Machine-learning estimates, not calculations

Within surrogate r2SCAN+rVV10, cubic PbSe(111) deposited on cubic Cs2TeCl6(111) is found to have a work of interfacial separation of 0.2 J/m2.
P63/mmc Zr(10-10) on Pnma Cr3C(010) was studied in surrogate r2SCAN+rVV10, where its work of interfacial separation equals 4.69 J/m2.
tetragonal HfSiS(001) deposited on 4H-CdBr2(0001) was studied in surrogate r2SCAN+rVV10 (remark: this method failed a lab check: work of separation), where its work of interfacial separation equals 0.28 J/m2.
Within surrogate r2SCAN+rVV10, hexagonal NbAu2(10-11) deposited on rhombohedral Sb2Te2Se(0001) (remark: this method failed a lab check: work of separation) is found to have a work of interfacial separation of 1.12 J/m2.
Within surrogate r2SCAN+rVV10, Pmn21 Cu2CdGeS4(010) on F-43m ZnS(111)A is found to have a work of interfacial separation of 0.54 J/m2.
Within surrogate r2SCAN+rVV10, fcc Co(100) deposited on trigonal SrZn2As2(10-11) (remark: this method failed a lab check: work of separation) is found to have a work of interfacial separation of 1.89 J/m2.
Within surrogate r2SCAN+rVV10, cubic VH2(111) deposited on tetragonal Ta5Ge3(110) is found to have a work of interfacial separation of 3.41 J/m2.
hexagonal Ta4AlC3(0001) deposited on antiperovskite K3AuO(100) was studied in surrogate r2SCAN+rVV10 (remark: this method failed a lab check: work of separation), where its work of interfacial separation equals 1.33 J/m2.
Within surrogate r2SCAN+rVV10, rutile RuO2(100) deposited on rhombohedral NaRhO2(10-14) (remark: this method failed a lab check: work of separation) is found to have a work of interfacial separation of 1.44 J/m2.
Within surrogate r2SCAN+rVV10, Fm-3m Ni(111) on Ibam Ba2ZnBi2(011) (remark: this method failed a lab check: work of separation) is found to have a work of interfacial separation of 1.76 J/m2.
Fd-3m C(111) on Fm-3m Mg2Si(111) was studied in surrogate r2SCAN+rVV10, where its work of interfacial separation equals 3.29 J/m2.
cubic VH2(111) deposited on rhombohedral Bi(0001) was studied in surrogate r2SCAN+rVV10, where its work of interfacial separation equals 0.6 J/m2.
Within surrogate r2SCAN+rVV10, perovskite CaSnO3(100) deposited on rhombohedral LaAlO3(10-14) is found to have a work of interfacial separation of 3.76 J/m2.
Within surrogate r2SCAN+rVV10, TiSi2(010) [Fddd] deposited on tetragonal Ta4N5(100) is found to have a work of interfacial separation of 2.69 J/m2.
Within surrogate r2SCAN+rVV10, MAX-phase Ti2AlN(0001) deposited on InSe(0001) [P63/mmc] (remark: this method failed a lab check: work of separation) is found to have a work of interfacial separation of 2.34 J/m2.
orthorhombic Mo2C(101) deposited on cubic Rb2SnCl6(111) was studied in surrogate r2SCAN+rVV10 (remark: this method failed a lab check: work of separation), where its work of interfacial separation equals 1.7 J/m2.
Within surrogate r2SCAN+rVV10, B2 TbMg(110) deposited on α-CdP2(110) (remark: this method failed a lab check: work of separation) is found to have a work of interfacial separation of 1.76 J/m2.
cubic ZrRu(111) deposited on rhombohedral Bi(0001) was studied in surrogate r2SCAN+rVV10, where its work of interfacial separation equals 2.55 J/m2.
Within surrogate r2SCAN+rVV10, hexagonal V2AlC(0001) deposited on Heusler Co2MnSn(111) is found to have a work of interfacial separation of 5.2 J/m2.
hexagonal MgB2(10-11) deposited on orthorhombic RuSb2(010) was studied in surrogate r2SCAN+rVV10 (remark: this method failed a lab check: work of separation), where its work of interfacial separation equals 1.57 J/m2.
cubic LaPb3(111) deposited on trigonal BaZnO2(10-10) was studied in surrogate r2SCAN+rVV10 (remark: this method failed a lab check: work of separation), where its work of interfacial separation equals 1.25 J/m2.
Within surrogate r2SCAN+rVV10, cubic LaSb(100) deposited on tetragonal ScVO4(110) (remark: this method failed a lab check: work of separation) is found to have a work of interfacial separation of 0.75 J/m2.
tetragonal Mn3Ga(001) deposited on orthorhombic Gd3GaO6(110) was studied in surrogate r2SCAN+rVV10 (remark: this method failed a lab check: work of separation), where its work of interfacial separation equals 1.53 J/m2.
Within surrogate r2SCAN+rVV10, monoclinic NbTe2(20-1) deposited on cubic Si(100) (remark: this method failed a lab check: work of separation) is found to have a work of interfacial separation of 0.86 J/m2.